{"formula": "rocksaline MgMoN2(0001) on top of orthorhombic GeS(001)", "xc": "ML-r²SCAN+rVV10 with HSE06 band edges", "valence-band offset (MgMoN2 minus GeS) [eV]": 1.13}
{"formula": "rhombohedral Cs2O(0001) on top of rock-salt MgO(100)", "xc": "ML-r²SCAN+rVV10 with HSE06 band edges", "valence-band offset (Cs2O minus MgO) [eV]": 3.89}
{"formula": "trirutile MgSb2O6(101) on top of hexagonal MoSe2(0001)", "xc": "ML-r²SCAN+rVV10 with HSE06 band edges", "valence-band offset (MgSb2O6 minus MoSe2) [eV]": -2.68}
{"formula": "monoclinic ScNbO4(010) on top of cubic SiC2N4(111)", "xc": "ML-r²SCAN+rVV10 with HSE06 band edges", "valence-band offset (ScNbO4 minus SiC2N4) [eV]": -1.34}